Formula  Functional  Remark  Ec(second layer) - Ec(first layer) [eV]
Si/Hg0.375Mg0.625Se on InP(110)  ML-HSE06 with spin–orbit coupling  this method failed a lab check  0.13
interface of AlxGa1−xAs (x = 0.8125) with InxAl1−xAs (x = 0.125) on GaSb(001)  ML-HSE06 with spin–orbit coupling  this method failed a lab check  0.07
interface of AlxGa1−xSb (x = 0.875) with aluminum arsenide on GaAs(001)  ML-HSE06 with spin–orbit coupling  this method failed a lab check  0.14
interface of magnesium telluride with ZnxMg1−xTe (x = 0.25) on MgSe0.1875Te0.8125(110)  ML-HSE06 with spin–orbit coupling  this method failed a lab check  -0.23
interface of In0.3125Ga0.6875As0.1875Sb0.8125 with indium arsenide on AlSb(001)  ML-HSE06 with spin–orbit coupling  this method failed a lab check  -0.54
interface of Zn0.625Mg0.375S0.9375Te0.0625 with Al0.25Ga0.75As0.625P0.375 on Al0.4375Ga0.5625As(110)  ML-HSE06 with spin–orbit coupling  this method failed a lab check  0.21
interface of HgxMg1−xS (x = 0.5625) with In0.25Al0.5625Ga0.1875As on GaAs(001)  ML-HSE06 with spin–orbit coupling  this method failed a lab check  1.08
In0.125Ga0.875As0.25Sb0.75/Al0.5625Ga0.4375As0.0625Sb0.9375 on InAs(001)  ML-HSE06 with spin–orbit coupling  this method failed a lab check  0.72
interface of AlAs1−xSbx (x = 0.4375) with AlAs0.3125P0.1875Sb0.5 on InAs0.6875P0.3125(110)  ML-HSE06 with spin–orbit coupling  this method failed a lab check  -0.06
interface of ZnxCd1−xTe (x = 0.0625) with magnesium telluride on Hg0.625Zn0.375Te(001)  ML-HSE06 with spin–orbit coupling  this method failed a lab check  1.00
In0.25Ga0.75As/AlAs0.875Sb0.125 on InP(001)  ML-HSE06 with spin–orbit coupling  this method failed a lab check  0.58
In0.0625Ga0.9375N/Al0.25Ga0.75N on ZnO(0001)  ML-HSE06 with spin–orbit coupling  this method failed a lab check  0.42
interface of gallium nitride with Mg0.125Cd0.125Zn0.75O on In0.25Ga0.75N(10−10)  ML-HSE06 with spin–orbit coupling  this method failed a lab check  -0.34
interface of indium phosphide with InxGa1−xP (x = 0.9375) on In0.1875Ga0.8125As(110)  ML-HSE06 with spin–orbit coupling  this method failed a lab check  0.01
interface of InxGa1−xSb (x = 0.625) with AlxGa1−xSb (x = 0.8125) on GaSb(001)  ML-HSE06 with spin–orbit coupling  this method failed a lab check  0.62
interface of AlAs1−xPx (x = 0.25) with GaAs1−xPx (x = 0.0625) on InP(001)  ML-HSE06 with spin–orbit coupling  this method failed a lab check  -0.21
InP/In0.5Al0.5As0.5625P0.4375 on GaAs(001)  ML-HSE06 with spin–orbit coupling  this method failed a lab check  0.42
interface of In0.75Al0.125Ga0.125As with Al0.1875Ga0.8125As0.125P0.875 on InAs(001)  ML-HSE06 with spin–orbit coupling  this method failed a lab check  0.28
GaAs0.4375P0.5625/In0.875Ga0.125As0.5625P0.4375 on GaP(110)  ML-HSE06 with spin–orbit coupling  this method failed a lab check  -0.76
Si0.5Ge0.5/Cd0.25Mg0.75S on GaAs(110)  ML-HSE06 with spin–orbit coupling  this method failed a lab check  0.16
interface of In0.4375Ga0.5625As0.875P0.125 with gallium arsenide on GaAs(110)  ML-HSE06 with spin–orbit coupling  this method failed a lab check  0.21
interface of GaAs1−xPx (x = 0.375) with Al0.25Ga0.75As0.75P0.25 on In0.625Al0.375As(001)  ML-HSE06 with spin–orbit coupling  this method failed a lab check  0.16
interface of gallium arsenide with Al0.5625Ga0.4375As0.125Sb0.875 on AlAs0.375Sb0.625(001)  ML-HSE06 with spin–orbit coupling  this method failed a lab check  0.95
Zn0.3125Cd0.6875S/AlAs0.625P0.375 on Si0.0625Ge0.9375(001)  ML-HSE06 with spin–orbit coupling  this method failed a lab check  0.46
interface of InxGa1−xSb (x = 0.0625) with indium phosphide on InP(001)  ML-HSE06 with spin–orbit coupling  this method failed a lab check  -0.47
interface of InxGa1−xAs (x = 0.125) with AlxGa1−xAs (x = 0.8125) on ZnS(001)  ML-HSE06 with spin–orbit coupling  this method failed a lab check  -0.17
interface of aluminum phosphide with GaAs1−xSbx (x = 0.125) on GaAs(001)  ML-HSE06 with spin–orbit coupling  this method failed a lab check  0.32
GaAs0.5Sb0.5/Hg0.3125Mg0.6875S0.625Te0.375 on InP(001)  ML-HSE06 with spin–orbit coupling  this method failed a lab check  -0.13
interface of GaAs1−xPx (x = 0.0625) with AlAs1−xSbx (x = 0.9375) on GaSb(001)  ML-HSE06 with spin–orbit coupling  this method failed a lab check  1.19
interface of Zn0.25Mg0.75S0.75Se0.25 with AlP1−xSbx (x = 0.0625) on GaAs(110)  ML-HSE06 with spin–orbit coupling  this method failed a lab check  -0.34
interface of In0.3125Ga0.6875As0.3125Sb0.6875 with InxAl1−xSb (x = 0.25) on GaSb(001)  ML-HSE06 with spin–orbit coupling  this method failed a lab check  0.86
interface of germanium with AlAs1−xPx (x = 0.1875) on GaAs(001)  ML-HSE06 with spin–orbit coupling  this method failed a lab check  -0.12